Rough figures, taken from calculations and perturbed at random.

For the (Cl$_\text{O}$–Y$_\text{Al}$) defect complex in corundum (Al$_{2}$O$_{3}$), we find the approximate hybrid DFT (HSE06) binding energy (positive if they attract) (Fermi level at the valence band's top) to be about 0.1 eV.
Within the approximate DFT (r2SCAN) approximation, the binding energy (positive if they attract) (N_O(0) + v_Al(-3) → N_O–v_Al(-3)) for the (N$_\text{O}$–Vac$_\text{Al}$) defect complex in rhombohedral LaAlO$_{3}$ (R$\bar{3}$c) takes the value about -0.65 eV.
[approximate hybrid DFT (HSE06)] The binding energy (positive if they attract) (Sn_Ga(+1) + O_i(0) → Sn_Ga–O_i(+1)) for the (Sn$_\text{Ga}$–O$_\text{i}$) defect complex in monoclinic InGaZnO$_{4}$ (P2/m, atomically ordered alloy) (remark: Sn_Ga–O_i(+1) is lower with its parts further apart) is about -0.61 eV.
For a system consisting of N on O's site next to Zn on In's site in bixbyite In2O3 (Ia-3), the approximate hybrid DFT (HSE06) binding energy (positive if they attract) (N_O(+3) + Zn_In(-1) → N_O–Zn_In(+2)) is 2.65 eV.
What does approximate hybrid DFT (HSE06) give for the binding energy (positive if they attract) (Hf_Al(-1) + v_O(-1) → Hf_Al–v_O(-2)) of the (Hf$_\text{Al}$–Vac$_\text{O}$) defect complex in alpha-Al$_{2}$O$_{3}$? about 3.40 eV.
With exchange and correlation described by approximate hybrid DFT (HSE06), the binding energy (positive if they attract) (Ca_Ga(0) + Cd_Ga(0) → Ca_Ga–Cd_Ga(0)) for the (Ca$_\text{Ga}$–Cd$_\text{Ga}$) defect complex in hexagonal GaN is 0.26 eV.
Approximate DFT (r2SCAN) puts the binding energy (positive if they attract) (C_O(-2) + Hf_Si(0) → C_O–Hf_Si(-2)) for C on O's site next to Hf on Si's site in α-quartz SiO2 (P3221) (remark: C_O–Hf_Si(-2) has rearranged away from the named sites) at 1.26 eV.
If you need the binding energy (positive if they attract) (S_O(+2) + N_i(+3) → S_O–N_i(+5)) for the (S$_\text{O}$–N$_\text{i}$) defect complex in monoclinic HfO$_{2}$ (remark: S_O–N_i(+5) can rearrange into a lower defect; S_O–N_i(+5) may not be converged; S_O–N_i can rearrange into a lower defect; N_i can rearrange into a lower defect; a level of S_O–N_i may be missing), approximate PBE0 gives -0.04 eV.
